Surrogate-model predictions (not calculations).

| crystal | space group | functional | IIR of the strongest band [km/mol] |
|---|---|---|---|
| Ba3CoNp2O9 | P-3m1 | ML-r²SCAN+U and HSE06 | 4470 |